Estimates for ideal, clean interfaces

formula & functional & remark & work of separation W_sep [J/m²] \\
\hline
I4/mmm KAgO(101) on P2/c YTaO4(001) & ML-estimated r²SCAN+rVV10 & - & 0.72 \\
Cr3Si(100) [Pm-3n]/AuI(001) [P4_2/ncm] & ML-estimated r²SCAN+rVV10 & this method failed a lab check: work of separation & 1.24 \\
V5Si3(110) [I4/mcm]/MnIr(101) [P4/mmm] & ML-estimated r²SCAN+rVV10 & - & 4.44 \\
Cu(111) [Fm-3m]/ZnCN2(110) [I-42d] & ML-estimated r²SCAN+rVV10 & this method failed a lab check: work of separation & 0.89 \\
Pm-3m Ca3BiN(110) on Fd-3m Ge(110) & ML-estimated r²SCAN+rVV10 & - & 1.44 \\
Nb5Ge3(110) [I4/mcm]/Ti5Si3(10-10) [P6_3/mcm] & ML-estimated r²SCAN+rVV10 & - & 4.34 \\
Sr3As4(010) [Fdd2]/AlP(110) [F-43m] & ML-estimated r²SCAN+rVV10 & - & 0.92 \\
Cmcm V2B3(010) on Fm-3m ErAs(100) & ML-estimated r²SCAN+rVV10 & - & 3.1 \\
Ag(111) [Fm-3m]/PdHg(101) [P4/mmm] & ML-estimated r²SCAN+rVV10 & - & 2.29 \\
ZrTe(10-11) [P-6m2]/YB12(110) [Fm-3m] & ML-estimated r²SCAN+rVV10 & - & 3.33 \\
Cmcm SrSn(111) on I41md NbAs(101) & ML-estimated r²SCAN+rVV10 & - & 1.98 \\
Cmcm BaPd(010) on R-3m Y2C(10-14) & ML-estimated r²SCAN+rVV10 & - & 0.85 \\
TiAlN2(001) [P4/mmm] [rock salt (100)]/Fe(111) [Im-3m] & ML-estimated r²SCAN+rVV10 & - & 3.2 \\
Mo5Ge3(110) [I4/mcm]/PtCoO2(0001) [R-3m] & ML-estimated r²SCAN+rVV10 & - & 5.86 \\
HfSiS(001) [P4/nmm]/PdTe(0001) [P6_3/mmc] & ML-estimated r²SCAN+rVV10 & - & 0.96 \\
Ni3S2(10-11) [R32]/Ni5Ge3(100) [C2] & ML-estimated r²SCAN+rVV10 & - & 2.2 \\